These calculated values have been blurred a little, so none is exact

Within approximate HSE, Hf on Ga's site next to a vacancy of Ga in β-Ga2O3 [C2/m] (remark: the host may rearrange around Hf_Ga–v_Ga(+1); Hf_Ga–v_Ga can rearrange into a lower defect; v_Ga can rearrange into a lower defect) is found to have a complex binding energy for (Hf(Ga)–V(Ga))^+ from Hf(Ga)^+ + V(Ga)^0 (> 0 is attractive) of 0.26 eV.